Estimated by a model fitted to DFT

Compound & Functional & Interface separation energy [J/m2] \\
\hline
tetragonal PbTiO$_{3}$ (100)/trigonal MgI$_{2}$ (01$\bar{1}$1) interface & ML-r2SCAN+rVV10 & 0.72 \\